A fitted model's guesses for possibly hypothetical materials

- PbGeO3/LaAlO3 interface, (001) orientation, at the in-plane lattice constant of SrSn0.75Ti0.25O3: an ML model of a dielectric-dependent hybrid+SOC (remark: this method failed a lab check) valence band offset E_v(PbGeO3) − E_v(LaAlO3) 0.66 eV
- Ba0.5Pb0.5TiO3/Na0.5Ag0.5TaO3 on CaZrO3(001): an ML model of a dielectric-dependent hybrid+SOC (remark: this method failed a lab check) valence band offset E_v(Ba0.5Pb0.5TiO3) − E_v(Na0.5Ag0.5TaO3) 0.48 eV
- β-In0.25Ga1.75O3/β-Al0.25In0.25Ga1.5O3 interface, (001) orientation, at the in-plane lattice constant of β-AlIn0.5Ga0.5O3: an ML model of a dielectric-dependent hybrid+SOC (remark: this method failed a lab check) valence band offset E_v(β-In0.25Ga1.75O3) − E_v(β-Al0.25In0.25Ga1.5O3) -0.02 eV
- Ba0.5Pb0.5TiO3/PbGeO3 interface, (001) orientation, at the in-plane lattice constant of CaTiO3: an ML model of a dielectric-dependent hybrid+SOC (remark: this method failed a lab check) valence band offset E_v(Ba0.5Pb0.5TiO3) − E_v(PbGeO3) 0.33 eV
- SrZrO3/K0.5Na0.5SbO3 interface, (001) orientation, at the in-plane lattice constant of NdGaO3: an ML model of a dielectric-dependent hybrid+SOC (remark: this method failed a lab check) valence band offset E_v(SrZrO3) − E_v(K0.5Na0.5SbO3) 0.40 eV
- PbTiO3/AgSbO3 interface, (001) orientation, at the in-plane lattice constant of Ba0.5Sr0.5TiO3: an ML model of a dielectric-dependent hybrid+SOC (remark: this method failed a lab check) valence band offset E_v(PbTiO3) − E_v(AgSbO3) 0.51 eV
- SrSnO3/PbZr0.5Ti0.5O3 on Ba0.5Sr0.5HfO3(001): an ML model of a dielectric-dependent hybrid+SOC (remark: this method failed a lab check) valence band offset E_v(SrSnO3) − E_v(PbZr0.5Ti0.5O3) -1.44 eV
- BaTiO3/LaSc0.75Lu0.25O3 interface, (001) orientation, at the in-plane lattice constant of NdInS3: an ML model of a dielectric-dependent hybrid+SOC (remark: this method failed a lab check) valence band offset E_v(BaTiO3) − E_v(LaSc0.75Lu0.25O3) -0.09 eV
- β-Al0.25In0.25Ga1.5O3/β-Al0.75In0.5Ga0.75O3 interface, (001) orientation, at the in-plane lattice constant of β-Al0.25Ga1.75O3: an ML model of a dielectric-dependent hybrid+SOC (remark: this method failed a lab check) valence band offset E_v(β-Al0.25In0.25Ga1.5O3) − E_v(β-Al0.75In0.5Ga0.75O3) -0.11 eV
- CaSnO3/BiScO3 interface, (001) orientation, at the in-plane lattice constant of KTaO3: an ML model of a dielectric-dependent hybrid+SOC (remark: this method failed a lab check) valence band offset E_v(CaSnO3) − E_v(BiScO3) -1.63 eV
- AgNbO3/La0.5Y0.5Ga0.5Sc0.5O3 interface, (001) orientation, at the in-plane lattice constant of BaSnO3: an ML model of a dielectric-dependent hybrid+SOC (remark: this method failed a lab check) valence band offset E_v(AgNbO3) − E_v(La0.5Y0.5Ga0.5Sc0.5O3) 0.79 eV
- SrSnO3/KTa0.25Nb0.75O3 interface, (001) orientation, at the in-plane lattice constant of NaNbO3: an ML model of a dielectric-dependent hybrid+SOC (remark: this method failed a lab check) valence band offset E_v(SrSnO3) − E_v(KTa0.25Nb0.75O3) -0.52 eV